Learned estimates of DFT results:

We ran ML-r²SCAN+rVV10 on the W2Si3(112) surface [I4/mmm] and found that its workfunction is 4.61 eV.

We ran ML-DFT-r2SCAN on the Ni4AlSi(11-2) surface [C2/m] and found that its workfunction is 4.89 eV.

We ran ML-DFT-r2SCAN on the BaIn2Os6Y2(10-11) surface [P-3m1] and found that its workfunction is 3.33 eV.

When the CaMg15In4(104) surface [P4/mmm] is calculated with ML-DFT-r2SCAN, the workfunction is 3.74 eV.